# ML estimates for possibly hypothetical materials (not simulated directly)

1. trigonal SSb2 in P-3m1, No. 164, V_S migration, path: the easiest: ML-r²SCAN on a learned potential's paths activation barrier for hopping 1.04 eV
2. rhombohedral Ba2O16Ti7 in R-3, No. 148, V_Ba migration, ion charge: 2, path: the easiest: ML-r²SCAN on a learned potential's paths activation barrier for hopping 1.50 eV
3. cubic Mg3P2, interstitial Mg diffusion, ion charge: 2, path: the easiest: ML-r²SCAN on a learned potential's paths activation barrier for hopping 1.15 eV
4. Mg3ZnO4 in I-43m, Mg migration by the interstitial mechanism, charge: 2, path: the easiest: ML-HSE06 on a learned potential's paths activation barrier for hopping 0.92 eV
5. monoclinic Ba3Cu4Sb4 in C2/m, No. 12, interstitial Ba diffusion, path: the easiest: ML-r²SCAN+rVV10 on a learned potential's paths activation barrier for hopping 0.73 eV
6. tetragonal B2O6Sr3 in I4/mmm, No. 139, V_Sr migration, ion charge: 2, path: the easiest: ML-HSE06 on a learned potential's paths activation barrier for hopping 1.24 eV
7. FeNiCu2 in P4mm, Ni migration by the vacancy mechanism, path: the easiest: ML-r²SCAN on a learned potential's paths activation barrier for hopping 1.09 eV
8. tetragonal BeCd3S4 in I-42m, No. 121, interstitial S diffusion, path: the easiest: ML-HSE06 on a learned potential's paths activation barrier for hopping 0.55 eV
9. hexagonal CaSnZn in P6_3mc, No. 186, interstitial Ca diffusion, path: the easiest: ML-r²SCAN on a learned potential's paths activation barrier for hopping 0.86 eV
10. tetragonal BaNi2O3 in I4_1/amd, No. 141, interstitial Ni diffusion, ion charge: 3, path: the easiest: ML-r²SCAN+U on a learned potential's paths activation barrier for hopping 0.89 eV
11. trigonal Ca3Mo2O12Sr3 in P3_221, No. 154, V_Ca migration, ion charge: 2, path: the easiest: ML-HSE06 on a learned potential's paths activation barrier for hopping 1.22 eV
12. Y4C3 in I-43d, Y migration by the vacancy mechanism, charge: 3, path: the easiest: ML-r²SCAN on a learned potential's paths activation barrier for hopping 0.81 eV
13. hexagonal CoRu3 in P-6m2, No. 187, V_Ru migration, path: the easiest: ML-r²SCAN on a learned potential's paths activation barrier for hopping 1.99 eV
14. cubic Fe3NNi in Pm-3m, No. 221, interstitial N diffusion, path: the easiest: ML-r²SCAN on a learned potential's paths activation barrier for hopping 1.38 eV
15. monoclinic Co7O12Sb2 in C2, No. 5, V_Sb migration, ion charge: 2, path: the easiest: ML-r²SCAN+U on a learned potential's paths activation barrier for hopping 1.68 eV
16. tetragonal B2Fe5Sb in I4/mcm, No. 140, interstitial Fe diffusion, path: the easiest: ML-r²SCAN on a learned potential's paths activation barrier for hopping 0.58 eV